Machine-learning estimates, not calculations

cubic NdPt₂(100) on a hexagonal Ta₂GaC(0001) substrate; surrogate r2SCAN+rVV10; work of separation: 4.19 J/m²
monoclinic BiVO₄(010) on an orthorhombic MgTi₂O₅(110) substrate; surrogate r2SCAN+rVV10; work of separation: 1 J/m²
rhombohedral CaPdF₆(011̄2) on an orthorhombic YCrO₃(001) substrate; surrogate r2SCAN+rVV10; work of separation: 1.5 J/m²
P6222 TaGe2(10-10) on P6422 TaSi2(10-10); surrogate r2SCAN+rVV10; work of separation: 4 J/m²
rhombohedral AgScO₂(011̄2) on a cubic InAs(110) substrate; surrogate r2SCAN+rVV10; work of separation: 0.55 J/m²
tetragonal MnPt(001) on a hexagonal YCu₅(101̄0) substrate; surrogate r2SCAN+rVV10; work of separation: 3.37 J/m²
cubic SrPo(100) on a cubic SrN₂O₆(100) substrate; surrogate r2SCAN+rVV10; work of separation: 0.36 J/m²
tetragonal ZrAl₃(001) on an orthorhombic NiB(111) substrate; surrogate r2SCAN+rVV10; work of separation: 3.05 J/m²
hexagonal TaB₂(101̄1) on a tetragonal TiH₂(101) substrate; surrogate r2SCAN+rVV10; work of separation: 2.58 J/m²
cubic Mg₃NF₃(100) on a hexagonal GaS(0001) substrate; surrogate r2SCAN+rVV10; work of separation: 0.42 J/m²
film of Al(111) on TiSi(001); surrogate r2SCAN+rVV10 (remark: this method has passed no lab check, and failed one on pairs that react); work of separation: 2.3 J/m²
monoclinic HfO₂(101̄) on an orthorhombic AlInN₂(110) [wurtzite (10-10)] substrate; surrogate r2SCAN+rVV10; work of separation: 2.27 J/m²